B2 Mg1 O6 Zr1 (space group R-3, rhombohedral) by ML-DFT (r2SCAN) -> h⁺ polaron binding energy 379 meV
lithium metathioborate (space group Pna2_1, orthorhombic) by ML-r2SCAN+rVV10 and r2SCAN -> h⁺ polaron binding energy 64 meV
O18 S3 Sc12 Tl4 (space group I-4, tetragonal) by ML-DFT (r2SCAN) -> h⁺ polaron binding energy 187 meV
HgZnTe2 (space group I-42d) by ML-r2SCAN+rVV10 and r2SCAN -> h⁺ polaron binding energy 8.8 meV